To the reader: each result here is what a machine-learned model estimates the named functional would give, not a calculation or measurement. Some random noise has been added.

For ZrAg on Si(001) with Sn substituting for Si at the interface (remark: an idealized interface), the interface segregation energy (lowest-energy interface site minus semiconductor bulk site) expected from surrogate DFT-r2SCAN is -0.76 eV.
In the case of In on a host lattice site at the interface between Ir and Ge(001) (remark: an idealized interface), the dopant segregation energy from surrogate DFT-r2SCAN is -1.5 eV.
The surrogate DFT-r2SCAN result for the dopant segregation energy of La₃In on Si(001) with P on the Si sublattice at the interface (remark: an idealized interface) is -1.7 eV.
The surrogate DFT-r2SCAN value of the bulk-to-interface segregation energy for vanadium at an interstitial site placed at the V-on-SiGe(110) interface (remark: an idealized interface) is about -2.4 eV.
The surrogate DFT-r2SCAN result for the interfacial segregation energy (energy at the preferred interface site, taking the semiconductor interior as zero) of the Zn_i defect located at the Si(001)/Be₅Au boundary (remark: an idealized interface) is -2.2 eV.
For reference, the surrogate DFT-r2SCAN dopant segregation energy (positive if the dopant prefers the semiconductor interior to every interface site) for the alpha-FeSi₂/Si(001) heterointerface hosting Ga at a site normally held by Si (remark: an idealized interface) is -0.4 eV.
The segregation energy (energy change on moving the dopant from inside the semiconductor to its most stable interface site) for Sn occupying one Si site at the interface between K and Si(001) (remark: an idealized interface), according to surrogate DFT-r2SCAN, is -0.90 eV.
The surrogate DFT-r2SCAN result for the segregation energy (minimum dopant energy over interface sites minus its energy within the semiconductor) of As at a site normally held by Si at the interface that Si(110) forms with NbGe₂ (remark: an idealized interface) is -1.2 eV.
Our surrogate DFT-r2SCAN estimate of the best-site segregation energy (interface minus semiconductor interior) for F at an interstitial site at an interface site in the a-Hf₀.₇Ga₀.₃O₁.₈₅/SiGe₃(001) stack (remark: an idealized interface; a learned potential made the glass) is -0.9 eV.
